Compound, Space group, Method, Result
GaZn2MgPd2, #72, ML-r²SCAN, elastic stiffness constant C11 145 GPa
Hg2H17Au4C14Br4N7, #2, ML-r2SCAN+rVV10, elastic stiffness constant C12 10 GPa